Surrogate-model predictions for possibly hypothetical materials

ML-r2SCAN run on NiAs2/GaN (000-1) Schottky contact finished: interface energy = 1.78 J/m²
ML-r2SCAN run on CuGa2/GaN (0001) Schottky contact finished: interface energy = 0.97 J/m²
ML-r2SCAN run on Zr3Ir/SiGe (100) Schottky contact finished: interface energy = -0.43 J/m²
ML-r2SCAN run on YGa2/AlN (10-10) Schottky contact finished: interface energy = 1.73 J/m²
ML-r2SCAN run on CoSn2/GaP (100) Schottky contact finished: interface energy = 0.78 J/m²
ML-r2SCAN run on K on CdSe(10-10) finished: interface energy = -2.08 J/m²
ML-r2SCAN run on PtCoO2/CdTe (110) Schottky contact finished: interface energy = -1.02 J/m²
ML-r2SCAN run on WN/Si (110) Schottky contact, with interfacial Ge finished: interface energy = -1.43 J/m²
ML-r2SCAN run on LaGa2/Ga2AsP (110) Schottky contact finished: interface energy = 0.39 J/m²
ML-r2SCAN run on Pd5B2/InGaAs2 (001) Schottky contact finished: interface energy = 0.58 J/m²
ML-r2SCAN run on Pd2Ga/Si (100) Schottky contact, with interfacial C finished: interface energy = 0.78 J/m²
ML-r2SCAN run on TiAl/GaN (10-10) Schottky contact finished: interface energy = -0.27 J/m²